{"compound": "CaLaAuGa", "space_group": "F4̄3m", "method": "ML-r²SCAN", "imaginary part of the interband dielectric function at 0.75 eV": 30.6}
{"compound": "Si14AuAl", "space_group": "P4/mmm", "method": "ML-r²SCAN", "imaginary part of the interband dielectric function at 0.75 eV": 9.1}
{"compound": "La₂Y₂GaGe₂Pd", "space_group": "Immm", "method": "ML-r²SCAN", "imaginary part of the interband dielectric function at 0.75 eV": 30.6}
{"compound": "Ba3Sc3Mn8", "space_group": "Cmcm", "method": "ML-r²SCAN", "imaginary part of the interband dielectric function at 0.75 eV": 35.9}
{"compound": "Ni₄Cu₃Ga₂", "space_group": "P3̄m1", "method": "ML-r²SCAN", "imaginary part of the interband dielectric function at 0.75 eV": 42.7}
{"compound": "TiMnCoSi2", "space_group": "I-4m2", "method": "ML-r²SCAN", "imaginary part of the interband dielectric function at 0.75 eV": 40.2}
{"compound": "SrIr₂Ac₃", "space_group": "Cmcm", "method": "ML-r²SCAN", "imaginary part of the interband dielectric function at 0.75 eV": 34.6}
{"compound": "Ba₂CaMn₂", "space_group": "P4/mbm", "method": "ML-r²SCAN", "imaginary part of the interband dielectric function at 0.75 eV": 34.9}
{"compound": "Sr3HfAl4", "space_group": "I4/mmm", "method": "ML-r²SCAN", "imaginary part of the interband dielectric function at 0.75 eV": 26.1}
{"compound": "AgLa₆Ca₄", "space_group": "I4̄2m", "method": "ML-r²SCAN", "imaginary part of the interband dielectric function at 0.75 eV": 57}
{"compound": "YCu₆Au₆", "space_group": "Immm", "method": "ML-r²SCAN", "imaginary part of the interband dielectric function at 0.75 eV": 77}
{"compound": "Ca₃Pt₄Ge₄", "space_group": "I4̄3m", "method": "ML-r²SCAN", "imaginary part of the interband dielectric function at 0.75 eV": 26.1}